Estimated by a model fitted to DFT

- Ti2AlC(0001) [P63/mmc]/Cu3PSe4(110) [Pmn21] interface: ML-estimated r²SCAN+rVV10 (remark: this method failed a lab check: work of separation) work of separation 3.39 J/m2
- Rb2PtS2(001) [Immm]/ZrO2(100) [P42/nmc] interface: ML-estimated r²SCAN+rVV10 work of separation 0.39 J/m2